Properties predicted by machine learning for possibly hypothetical materials

Mg₃Ga₂S₆ (No. 146) by ML-HSE -> optical permittivity ε_opt 4.30
Sn7TiNb8O24N8 (P1) by ML-HSE -> optical permittivity ε_opt 5.77
MgSnAs₂ (No. 122) by ML-r²SCAN -> r2SCAN high-frequency relative permittivity 9.7
Mg₂HgCdS₄ (No. 111) by ML-r²SCAN -> r2SCAN high-frequency relative permittivity 5.00
Sr₃ZnTa₂O₉ (No. 164) by ML-HSE -> optical permittivity ε_opt 4.02
Co₃Sn₄BO₁₄ (No. 8) by ML-HSE -> optical permittivity ε_opt 4.44
LiTl₂ScF₆ (No. 225) by ML-r²SCAN -> optical permittivity ε_opt 3.20
Na₃MgSnSb₅ (No. 5) by ML-r2SCAN and r2SCAN+rVV10 -> optical permittivity ε_opt 12.9
Ca6ZnMnO8 (P4/mmm) by ML-HSE -> optical permittivity ε_opt 3.59
PbBr (No. 138) by ML-HSE -> optical permittivity ε_opt 7.48
Ag₂BeGeO₄ (No. 7) by ML-HSE06, on the structure from r2SCAN -> optical dielectric constant ε_∞ calculated with HSE06 3.84
HfZr4TiGe2O16 (P4/n) by ML-r²SCAN -> optical permittivity ε_opt 4.96
NiRe2O8 (C2/m) by ML-HSE -> optical permittivity ε_opt 3.13
SrSnF₆ (No. 148) by ML-r²SCAN -> optical permittivity ε_opt 1.97
Sr₂AlTaO₆ (No. 156) by ML-r²SCAN -> optical permittivity ε_opt 4.03
Sr₅Sc₂BeAl₂GeO₁₄ (No. 36) by ML-r²SCAN -> optical permittivity ε_opt 3.41
KMgP (No. 129) by ML-HSEsol -> optical permittivity ε_opt 5.34
RbScF4 (Ima2) by ML-r²SCAN -> r2SCAN high-frequency relative permittivity 2.12
Rb₂SiSe₄ (No. 12) by ML-HSE -> optical permittivity ε_opt 4.06
Tl₂MnSnSe₄ (No. 121) by ML-HSE -> optical permittivity ε_opt 8.4
BaTl₂Ge₃Mo₂O₁₄ (No. 6) by ML-r2SCANh -> optical permittivity ε_opt 3.46
Sr6In3C2Cl5O11 (C2/m) by ML-r²SCAN -> optical permittivity ε_opt 3.30
Rb₃BP₂ (No. 15) by ML-HSE -> optical permittivity ε_opt 3.94
PbBe₂BPO₇ (No. 7) by ML-HSE -> optical permittivity ε_opt 3.25